# ML estimates for real and hypothetical materials

AmO6SbSr2 (space group #148) / ML-DFT-r2SCAN / electron density of states mass 4 m_e
KAsF4 (space group P-1) / ML-r2SCAN+U / electron density of states mass 4 m_e
UAl2V7NO8F7 (space group P2) / ML-r2SCAN+rVV10 / electron density of states mass 6 m_e
LiBrO4·3H2O (space group #186) / ML-r2SCAN+rVV10 / electron density of states mass 0.8 m_e
lanthanum borate (space group #14) / ML-DFT-r2SCAN / electron density of states mass 14 m_e
AcBiSe3 (space group #160) / ML-r2SCAN+rVV10 / electron density of states mass 0.5 m_e
C2H2ClN3 (space group #29) / ML-r2SCAN+rVV10 / electron density of states mass 4 m_e
IrK3O8Y3 (space group #166) / ML-DFT-r2SCAN / electron density of states mass 4 m_e
As2MnPt3S10Sr (space group #36) / ML-r2SCAN+rVV10 / electron density of states mass 1.2 m_e
TaAs4S6Cl5 (space group P-1) / ML-r2SCAN+rVV10 / electron density of states mass 4 m_e
Br6Fr2GdNa (space group #225) / ML-r2SCAN+rVV10 / electron density of states mass 27 m_e
BaGeO5Ru (space group #15) / ML-DFT-r2SCAN / electron density of states mass 3 m_e
C4H5IN4O2 (space group #2) / ML-r2SCAN+rVV10 / electron density of states mass 7 m_e
F3O2RbYZn (space group #2) / ML-DFT-r2SCAN / electron density of states mass 6 m_e
CrGaO8V2 (space group #3) / ML-r2SCAN+U / electron density of states mass 5 m_e
Ba4F16GeTi (space group #160) / ML-DFT-r2SCAN / electron density of states mass 25 m_e
Cs3Cu2O4 (space group #63) / ML-DFT-r2SCAN / electron density of states mass 7 m_e
C22H18MgTa10O14S4 (space group P-1) / ML-r2SCAN+rVV10 / electron density of states mass 5 m_e
AgBr5SnTl2 (space group #115) / ML-r2SCAN+rVV10 / electron density of states mass 1.0 m_e
C10H8AlO6 (space group #15) / ML-r2SCAN+rVV10 / electron density of states mass 9 m_e
C6H8Be2F6N4 (space group #15) / ML-r2SCAN+rVV10 / electron density of states mass 7 m_e
Ge2AuBr8 (space group C2/m) / ML-r2SCAN+U+rVV10 / electron density of states mass 4 m_e
CaNiTe6Zr2 (space group #14) / ML-r2SCAN+U / electron density of states mass 2.3 m_e
P2PtS6 (space group #146) / ML-r2SCAN+rVV10 / electron density of states mass 4 m_e